## Er6C3Te2 in C2/m, no. 12
ML-r2SCAN meta-GGA results
ρ(300 K): 76 uOhm cm

## PrIr2Si2 in R-3m
ML-r2SCAN meta-GGA results
ρ(300 K): 19.8 uOhm cm